Ag3F7Ir (Cm, No. 8)
functional: ML-r²SCAN
A^U: 2.9

zirconium trialuminide (P4/mmm, No. 123)
functional: ML-r²SCAN
interband contribution to ε_2 at 2 eV: 18.3

Fe11HfY (Imm2, No. 44)
functional: ML-r²SCAN
spin polarization at E_F: -38 %

BScSe3 (Ama2, No. 40)
functional: ML-r²SCAN+rVV10
density of states effective mass of holes: 1.16 m0

AgBr3KLi (P2_1/m, No. 11)
functional: ML-r²SCAN+SOC
CB spin-splitting coefficient α: 0.0000 eV Å

Hg2MgSe3 (Imm2, No. 44)
functional: ML-r²SCAN+rVV10
vibrational Helmholtz free energy at 1000 K: -516 meV atom⁻¹

film of Au(111) on rutile-structured GeO2(100)
functional: ML-r²SCAN+rVV10
separation between the metal and substrate slabs: 2.73 Å

Br9Cl6KLa4Mg (P-31c, No. 163)
functional: ML-r²SCAN+rVV10
m_h (∥ ab): 4.6 m0

K6Ti3Ni6Bi4Te18 (P-1)
functional: ML-r²SCAN shifted to the HSE06 gap
energy at which direct absorption first reaches 1 per micrometre: 1.26 eV

H3Hf2N7Ta7 (Pmm2, No. 25)
functional: ML-r²SCAN
E_coh: 6.96 eV per atom

BaIrSn (P-62m, No. 189)
functional: ML-r²SCAN
K: 62 GPa

Cs4F10Np (I4/m, No. 87)
functional: ML-r²SCAN shifted to the HSE06 gap
energy at which direct absorption first reaches 1 per micrometre: 4.23 eV

AlInSe4 (P1, No. 1)
functional: ML-r²SCAN+rVV10 and r²SCAN
hole Fröhlich coupling constant: 1.80

IO6SrV (P312, No. 149)
functional: ML-r²SCAN
spacing between the uppermost valence band and the next one of like spin: 0.869 eV

AgBaPS (P6_3/mmc, No. 194)
functional: ML-r²SCAN
root-mean-square Fermi velocity: 5.26 ×10⁵ m/s

NbAs(101) [I4_1md] deposited on GaSb(111)B [F-43m], coincidence cell 2
functional: ML-r²SCAN+rVV10 with HSE06 band edges
remark: this method failed a lab check
Schottky barrier to the valence band: 0.09 eV